| compound | method | remark | E-modulus [GPa] |
|---|---|---|---|
| 77.8MgO-8.1In2O3-14.1SiO2 glass (mol%) | ML-r²SCAN+rVV10 | a learned potential made the glass | 119 |
| 74ZrO2-15SrO-11SiO2 glass (mol%) | ML-r²SCAN+rVV10 | a learned potential made the glass | 112 |